Estimates, from a fitted model

# ML-estimated formation enthalpy [eV/atom]; ML-estimated thermal conductivity [W m⁻¹ K⁻¹]; ML-estimated volume per atom [Å³]; ML-estimated melting point T_m [kelvin]; ML-estimated Debye temperature [kelvins]
SmNaF4 (P-6): -4.00 3.57 13.0 1200 364
Cs3InBr6: -1.73 0.385 40 860 108
Ta5Ga2.85Ge0.15: -0.29 10.2 16.6 2100 300
C6Br6: 0.10 2.70 21 570 168
V1.24Si2.76: -0.38 19.0 12.8 1900 778
MgPd3S4: -0.67 4.23 17.5 1400 284
Ta2Al4Ge2O15: -2.94 3.73 11.8 1900 581
Ca4Ru2SO10: -2.40 2.67 12.4 1600 406
CdN6: 0.57 2.62 14.4 530 245
Sc5In3: -0.53 3.31 23 1700 287
LaFeSe3: -1.35 1.14 23 1400 226
K2NaLaBr6: -2.11 0.63 35 860 152
Na4SiNi2O6: -2.05 2.60 12.2 1500 481
LuO (lutetium monoxide): -3.09 26.0 13.1 2800 349
cubic Rb2TeBr2.25Cl3.75 (Fm-3m, cubic): -1.34 0.488 32 890 145
CeCo2Al10: -0.41 21.1 16.6 1400 470
YTe3As3: -0.60 1.03 28 1000 199
BaI2O8: -0.89 1.64 15.6 840 249
Lu3S4: -2.26 9.0 22 2100 268
Cs2RbCeCl6: -2.47 0.67 38 1100 155
Cs4CuCl6: -1.87 0.59 34 740 133
BeAl2H8: -0.03 7.9 11.7 470 466
B1 cerium monocarbide: -0.48 11.7 18.7 2200 296
Mg2Mn: 0.03 18.6 18.9 1100 388
NO4: 0.02 2.31 13.7 220 209
Bi2O2(SO4): -1.46 1.49 13.5 1200 290
V2S5 (C2/c): -0.83 3.21 18.1 1000 328
ZrFe: -0.19 45.9 16.3 1800 391
Na4ZnBr2O8: -1.10 1.22 14.2 850 336
Si0.05Ge0.95: -0.03 15.4 23 1000 370
V9Mo: -0.05 22.6 14.0 2000 389
SrCd2As5P3: -0.30 1.17 23 1000 238